Machine-learning estimates, not calculations

## monoclinic HfO2, Si-on-Hf substitution and Sc at a site normally held by Hf side by side
surrogate HSE06 results
remark: shallow levels aren't counted
transition level above valence band (+1/0): 0.5 eV

## corundum (Al2O3), complex of In replacing an Al atom and Ta on the Al site
ML-predicted HSE06 results
remark: shallow levels aren't counted
thermodynamic charge transition level (-3/-4) from the valence band: 8.08 eV